Machine-learning estimates, not calculations

Al(111) bonded to Sc2O3(110) (bixbyite type) | ML-estimated r2SCAN+rVV10 (remark: this method failed a lab check: a work of adhesion's change between two substrates) | work of separation (WoS) 1.18 J/m2
Pm-3m HoTl(100) on I4/mmm In(110) | ML-estimated r2SCAN+rVV10 | work of interfacial separation 2.08 J/m2
Sr(0001) deposited on Sr4P2O(101) | ML-estimated r2SCAN+rVV10 (remark: this method failed a lab check: work of separation) | work of interfacial separation 0.68 J/m2
4H SiC(11-20) deposited on HfS3(001) | ML-estimated r2SCAN+rVV10 | work of interfacial separation 0.66 J/m2
Bi(0001) bonded to Ti-terminated Ti3AlC2(0001) (312 MAX type) | ML-estimated r2SCAN+rVV10 (remark: this method has passed no lab check, and failed one on pairs that react) | work of separation (WoS) 2.17 J/m2
RbN3(001) deposited on MgO(100) | ML-estimated r2SCAN+rVV10 | work of interfacial separation 0.42 J/m2
Na3OCl(110) deposited on As2Se3(010) | ML-estimated r2SCAN+rVV10 | work of interfacial separation 0.55 J/m2
In(101) on PtSi(210) (MnP structure) | ML-estimated r2SCAN+rVV10 (remark: this method has passed no lab check, and failed one on pairs that react) | work of separation (WoS) 1.6 J/m2
Mo(110) bonded to TiC(110) (rock salt type) | ML-estimated r2SCAN+rVV10 (remark: this method has passed no lab check, and failed one on pairs that react) | work of separation (WoS) 5.23 J/m2
Pt(111) deposited on ThGe(100) | ML-estimated r2SCAN+rVV10 | work of interfacial separation 3.77 J/m2
Ni3Si(110) deposited on Ta4AlC3(0001) | ML-estimated r2SCAN+rVV10 | work of interfacial separation 5.09 J/m2
Fd-3m ZrMo2(100) on I4/mmm MoSi2(110) | ML-estimated r2SCAN+rVV10 | work of interfacial separation 4.03 J/m2
Im-3m V(100) on I-42d ZnGeP2(110) | ML-estimated r2SCAN+rVV10 (remark: this method failed a lab check: work of separation) | work of interfacial separation 3.71 J/m2
ZrSe3(001) deposited on rhombohedral GeTe(11-20) | ML-estimated r2SCAN+rVV10 | work of interfacial separation 0.32 J/m2
P63/mmc Lu(0001) on I4/mmm Ba2SnO4(001) | ML-estimated r2SCAN+rVV10 (remark: this method failed a lab check: work of separation) | work of interfacial separation 1.5 J/m2
V3Ge(110) deposited on Nb(110) | ML-estimated r2SCAN+rVV10 | work of interfacial separation 4.83 J/m2